Machine-learning estimates for materials that may not exist (not calculations):

## BiAlxGa1−xO3 (x = 0.75)/KxAg1−xTaO3 (x = 0.5) on a (001) LSAT substrate
an ML model of a dielectric-dependent hybrid + spin-orbit coupling results
remark: this method failed a lab check
Ec(K0.5Ag0.5TaO3) - Ec(BiAl0.75Ga0.25O3): 0.09 eV